monoclinic CuNb₃O₈ (space group P2₁/c, #14) / ML-DFT-r2SCAN / formation energy: -2.58 eV/atom
triclinic C₁₀H₁₂ClNO₆S (space group P1, #1) / ML-r²SCAN+rVV10 / formation energy: -0.41 eV/atom
rhombohedral CsSc₃O₅ (space group R32, #155) / ML-DFT-r2SCAN / formation energy: -3.41 eV/atom
rhombohedral Sm₂Ce₂O₇ (space group R-3m, #166) / ML-DFT-HSE06 / formation energy: -3.60 eV/atom